Please note that all values here are machine-learned estimates of the indicated method's results, not actual calculations or measurements. Some random noise has been added.

Here the solute segregation energy (energy with the dopant at its preferred interface site less that with it in the semiconductor) for P occupying one Si site at an interface site in the Zr2Si (relaxed from COD 2310931)/Si(111) stack (remark: an idealized interface) is given by ML-predicted r2SCAN as -1.50 eV.
The value we adopt for the ML-predicted HSE06 pair binding energy (energy of the isolated neutral defects minus that of the neutral pair) of Ge containing interstitial F and an extra N atom between lattice sites as nearest neighbours is about 2.10 eV.
The ML-predicted HSE06 prediction for the defect-pair binding energy of interstitial Cl next to interstitial Na in rutile SnO2 (remark: all defects neutral) is 2.4 eV.
If ML-predicted HSE06 is used for the nearest-neighbour pair of substitutional Hf on the Mg site and the V_O defect in rock-salt MgO, the resulting neutral binding energy (referenced to the two isolated neutral defects, positive if pairing is favoured) is 1.5 eV.
For the defect-pair binding energy (all species neutral, positive for attraction) for a single Ga atom replacing Ge directly beside the O_Ge substitutional defect in Ge (Fd-3m), the ML-predicted HSE06 value is about 1.1 eV.
At the ML-predicted HSE06 level, the neutral-pair binding energy for a defect pair in germanium with the Pt_Ge substitutional defect next to one Na atom in an interstitial position is about 1.14 eV.
In this work, the impurity-modified work of separation for the TiN(001)/Ti-ended aluminium diboride-type TiB2(0001) boundary decorated with Cl at 6.3 atoms per nm² (remark: this method has passed no lab check, and failed one on pairs that react) at the ML-predicted r2SCAN+rVV10 level is 0.6 J/m².
The ML-predicted r2SCAN data give the segregation energy per dopant atom for the Ni_i defect at the boundary between Si(001) and a film of Rh3Se8 (remark: an idealized interface) as -0.69 eV.
Within ML-predicted HSE06, the binding energy (cost of moving the two defects far apart, all species neutral) for Ni occupying one Si site with the Al_i defect as its nearest neighbour in Si (Fd-3m) comes to 3.0 eV.
The binding energy (neutral pair relative to its separate neutral parts, positive if bound) for Na substituting for Ge and one Sc atom in an interstitial position on neighbouring sites in SiGe, ordered as zinc blende (the real alloy is random), according to ML-predicted HSE06, is 3.0 eV.
For the Mo(110)/NbB(111) (CrB structure) junction incorporating 3/4 ML of Si (remark: this method has passed no lab check, and failed one on pairs that react), the relaxed adhesion energy (work per area to split the interface, minimized over which surface keeps the impurity) at the ML-predicted r2SCAN+rVV10 level of theory is 3.9 J/m2.
The ML-predicted r2SCAN result for the segregation energy (best interface site versus semiconductor bulk, negative values favour pile-up) of the Hf5Ge3 (Mn5Si3 type)/SiGe(001) heterointerface hosting Sb substituting for Si (remark: an idealized interface) is about -0.9 eV.
At the ML-predicted HSE06 level, the overall binding energy for a single AlBeV defect in silicon (remark: all defects neutral) is 2.87 eV.
ML-predicted HSE06 predicts the pair binding energy for the first-neighbour pair formed by La on the Si sublattice and the Cr interstitial in β-Si3N4 (remark: all defects neutral) to be 6.2 eV.
Using ML-predicted HSE06, we find that the pair binding strength (energy by which the neutral pair lies below its separate neutral constituents) for H on a host lattice site with an extra Co atom between lattice sites as its nearest neighbour in silicon is about 3.5 eV.
